Estimated by a model fitted to DFT

## Fe (110) [Im-3m] on top of CoSi2 (111) [Fm-3m]
ML-r2SCAN+rVV10 results
W_sep: 4.14 J/m²

## Au (110) [Fm-3m] on top of SnS (100) [Pnma]
ML-r2SCAN+rVV10 results
remark: this method failed a lab check: work of separation
W_sep: 1.09 J/m²

## P21 HfZrO4(001) [ferroelectric hafnia (100)] on F-43m LiZnN(110)
ML-r2SCAN+rVV10 results
W_sep: 1.26 J/m²

## Co2FeAl (111) [Fm-3m] on top of GaAs (111)B [F-43m]
ML-r2SCAN+rVV10 results
remark: this method failed a lab check: work of separation
W_sep: 3.28 J/m²

## Pm-3m MgPd(100) on C2/m MnPS3(001)
ML-r2SCAN+rVV10 results
remark: this method failed a lab check: work of separation
W_sep: 1.1 J/m²

## YF3 (010)/CoAl (110) interface
ML-r2SCAN+rVV10 results
remark: this method failed a lab check: a work of adhesion's change between two substrates
W_sep: 0.31 J/m²

## LiZnP (110) [F-43m] on top of Rb2Se (110) [Fm-3m]
ML-r2SCAN+rVV10 results
W_sep: 0.58 J/m²

## Pm-3m NdCd(110) on I41/a BaWO4(001)
ML-r2SCAN+rVV10 results
remark: this method failed a lab check: work of separation
W_sep: 0.97 J/m²

## TaN (11-20) [P-6m2] on top of NiSi (001) [Pnma]
ML-r2SCAN+rVV10 results
W_sep: 3.93 J/m²

## Fe4N (100) [Pm-3m] on top of HfW2 (100) [Fd-3m]
ML-r2SCAN+rVV10 results
W_sep: 5.28 J/m²

## Pnma Ir2Si(100) on Fm-3m Pb(100)
ML-r2SCAN+rVV10 results
W_sep: 2.62 J/m²

## Ni2Si (001) [Pnma] on top of Te (10-10) [P3_121]
ML-r2SCAN+rVV10 results
remark: this method failed a lab check: work of separation
W_sep: 1.83 J/m²